LiYPtSn (F-43m) by ML-r2SCAN meta-GGA -> ΔHf -1.0 eV per atom
La₇Cu₂Co₂ (P3) by ML-r2SCAN meta-GGA -> ΔHf 0.0 eV per atom